Estimates, from a fitted model

Columns: ML-estimated band gap [eV]; ML-estimated highest phonon frequency [THz]
Co0.95Mg0.05O2.982Sm 1.14 20
Ag3GaInAlTe6 1.41 9.3
Ga3K3Si7Se20 2.79 15
SbLi6S8 2.37 14
Pb0.95Ag0.05Se 0.28 1.5
BaSO3 (barium sulphite) 5.89 31
BaBrCl (barium chlorobromide) 6.85 5.2
HgLiP 0.63 9.2
Si0.08Sn0.92S 1.31 12
TlScCs2Se4 1.90 8.6
monoclinic In2CdKAs3O12 (C2/c, monoclinic) 3.46 29
AsS2O10 5.17 43
Cu2Rb2Ge6O15 3.14 29
EuSc0.05Er0.95CuS3 1.87 9.1
Ge0.19Sn0.81Sb2Te4 0.36 4.9
hexagonal AgNdH4 (P-6, hexagonal) 2.42 47
In0.3Ga0.7AgSe2 1.61 7.7
LiMg0.95Be0.05Sb 1.19 10
cubic MnPS (P2_13, cubic) 1.09 14
KSbAs2S6 2.08 13
Cd3Cs2S4 3.18 9.4
CuBa2O3 1.35 15
Pc Ag2CdSnSe4 1.10 7.0
Ca0.96La0.04SnO3 4.67 22
Na3WBrO4 4.80 27
Ho1.25HfY0.75S5 1.44 12
Sr2InSe5 1.92 7.0
Gd0.95Tb0.05In3S6 1.14 10
La5C2F9 2.17 20
Dy0.4Ca0.6MnO3 1.48 21
Ta2SmK2S7 1.34 12
Ga2GeLi2Se6 2.61 11